# Output of a DFT surrogate (not calculations)

- GaTiNi₂ [P6₃/mmc, hexagonal]: ML-r2SCAN interband contribution to ε2 at 3 eV 21
- YO₃ [Pmmn, orthorhombic]: ML-r2SCAN vibrational free energy at 1000 K -228 meV/atom
- Sn₂Cu₉Ti [P4/mmm, tetragonal]: ML-r2SCAN interband contribution to ε2 at 1.5 eV 33
- LuBiO₃ [R3̄, rhombohedral]: ML-r2SCAN vibrational free energy at 100 K 46 meV/atom